# Values estimated by a neural network for materials that may not exist

With ML-HSE, we obtain for monoclinic Cs11BaTlTe4Se3 in #5 a predicted band gap of 2.5 eV.